Q: What does ML-HSE06 give for triclinic Cs<sub>2</sub>La<sub>6</sub>Cu<sub>3</sub>Pd<sub>3</sub>O<sub>19</sub> (P-1)?
A: The estimated energy gap is 2.02 eV.

Q: What does an ML model of the study of a defect (r2SCAN+rVV10, against HSE06's band edges) give for Sb replacing Se (Sb<sub>Se</sub>) in orthorhombic ordered GeSe<sub>0.5</sub>S<sub>0.5</sub> (Pmc2<sub>1</sub>) (remark: further charges may be stable)?
A: The defect formation energy at mid-gap under the most favorable growth conditions is 0.85 eV.

Task: estimate the ML-HSE06 with spin-orbit coupling where it matters, averaged at 300 K result for triclinic C<sub>16</sub>H<sub>12</sub>Br<sub>2</sub>CuN<sub>4</sub> (P-1).
Answer: avg. m<sub>h</sub>* at the HSE06 level 11.9 m₀

Q: What does ML-r2SCAN give for Al in dilute solid solution in hexagonal Nb (P6/mmm)?
A: The solution energy relative to the elemental solute is -0.80 eV.

Q: What does ML-r2SCAN+rVV10 give for LiCoGaO3 (R-3m)?
A: The ΔE<sub>f</sub> is -1.86 eV atom⁻¹.

Task: estimate the ML-r2SCAN+rVV10 with HSE06 band edges result for hexagonal BN(0001) with a CoPt(001) overlayer (remark: this method failed a lab check).
Answer: φ<sub>Bn</sub> 2.61 eV

Task: estimate the ML-r2SCAN result for hexagonal Zr<sub>3</sub>CuBe<sub>5</sub> (P-62m).
Answer: B<sub>0</sub> 122 GPa

Q: What does ML-r2SCAN give for trigonal PtCrRhO<sub>6</sub> (P-31c)?
A: The estimated energy gap is 0.00 eV.

Task: estimate the ML-HSE06 result for the (100) surface plane of wakefieldite (YVO<sub>4</sub>) (from the bulk band edges).
Answer: ionization energy 8.74 eV

Task: estimate the ML-r2SCAN result for a-SbSe (atomic ratio Sb:Se = 48:52) (remark: a learned potential made the glass).
Answer: static dielectric constant 29.3

Q: What does ML-r2SCAN give for monoclinic TmY<sub>3</sub>S<sub>6</sub> (C2) (temperature: 300)?
A: The average LTC at 300 K excluding isotope scattering, from r2SCAN Boltzmann transport calculations is 4.7 W/mK.

Q: What does ML-r2SCAN+rVV10 give for amorphous Ga28Zn5Te67 (remark: a learned potential made the glass)?
A: The energy of formation is -0.21 eV atom⁻¹.